Machine-learning estimates, not calculations

formula  method  remark  interfacial work of separation [J m⁻²]
hexagonal MoP(0001) deposited on trigonal CaMg<sub>2</sub>Bi<sub>2</sub>(0001)  ML-r²SCAN+rVV10  this method failed a lab check: work of separation  2.2
cubic NiO(100) deposited on tetragonal Rb<sub>2</sub>HgO<sub>2</sub>(110)  ML-r²SCAN+rVV10  -  0.7
hexagonal ThNi<sub>2</sub>(10-11) deposited on cubic RbCl(110)  ML-r²SCAN+rVV10  this method failed a lab check: work of separation  0.5
monoclinic Ni<sub>3</sub>Sn<sub>4</sub>(001) deposited on cubic LaMg<sub>2</sub>(100)  ML-r²SCAN+rVV10  -  2.1
hexagonal Sc<sub>5</sub>Ge<sub>3</sub>(10-10) deposited on tetragonal LaOF(100)  ML-r²SCAN+rVV10  this method failed a lab check: work of separation  1.6
Co(0001) on top of Ta-terminated Ta<sub>2</sub>AlC(0001) (211 MAX type)  ML-r²SCAN+rVV10  this method has passed no lab check, and failed one on pairs that react  5.2
Im-3m Nb(110) on Pm-3m TmIn3(100)  ML-r²SCAN+rVV10  -  3
monoclinic TiO(001) deposited on tetragonal TiAl<sub>3</sub>(001)  ML-r²SCAN+rVV10  -  2.3
Fm-3m TbAs(100) on Pm-3m NbO(100)  ML-r²SCAN+rVV10  -  2.7
tetragonal TaP(103) deposited on tetragonal CuGaS<sub>2</sub>(110)  ML-r²SCAN+rVV10  this method failed a lab check: work of separation  0.7
orthorhombic TiGe<sub>2</sub>(001) deposited on tetragonal TaO<sub>2</sub>(101)  ML-r²SCAN+rVV10  -  2.2
cubic ScSb(100) deposited on trigonal BaMg<sub>2</sub>Bi<sub>2</sub>(0001)  ML-r²SCAN+rVV10  this method failed a lab check: work of separation  0.9
Os(0001) on Na2O(110) (antifluorite structure)  ML-r²SCAN+rVV10  this method failed a lab check: a work of adhesion's change between two substrates  1.2
Cmc21 Ca3Ti2O7(110) on P-3m1 Rb2PtC2(10-10)  ML-r²SCAN+rVV10  -  0.7
hexagonal YGa<sub>2</sub>(10-11) deposited on orthorhombic CaZrO<sub>3</sub>(001)  ML-r²SCAN+rVV10  this method failed a lab check: work of separation  1.3
cubic GaAs(100) deposited on hexagonal ZnS(10-10)  ML-r²SCAN+rVV10  -  0.7
tetragonal Mo<sub>2</sub>B(101) deposited on orthorhombic Nb<sub>2</sub>B<sub>3</sub>(010)  ML-r²SCAN+rVV10  -  4.7
tetragonal SrWO<sub>4</sub>(001) deposited on cubic ZnS(100)  ML-r²SCAN+rVV10  -  0.9
Pm-3m Ba3SnO(100) on I41/a SrZnF4(001)  ML-r²SCAN+rVV10  this method failed a lab check: work of separation  1.1
cubic Sr<sub>3</sub>SnO(110) deposited on tetragonal V<sub>3</sub>S(101)  ML-r²SCAN+rVV10  -  1.3
cubic MgAu(111) deposited on cubic GaAs(111)A  ML-r²SCAN+rVV10  this method failed a lab check: work of separation  1.6
tetragonal Na<sub>2</sub>HgO<sub>2</sub>(001) deposited on tetragonal ZnF<sub>2</sub>(101)  ML-r²SCAN+rVV10  -  0.4
cubic Rh(110) deposited on tetragonal CuGaTe<sub>2</sub>(110)  ML-r²SCAN+rVV10  this method failed a lab check: work of separation  2.5
I41md NbP(101) on Fm-3m Al(111)  ML-r²SCAN+rVV10  -  2.5